crystal; symmetry; system; method; result
platinum (Pt); Fm-3m, cubic; isolated P impurity; ML-r2SCAN meta-GGA; solution energy E_sol (elemental solute reference) 0.4 eV
Mn8NbHf3; P3m1, trigonal; -; ML-r2SCAN meta-GGA; intraband plasma frequency 1.5 eV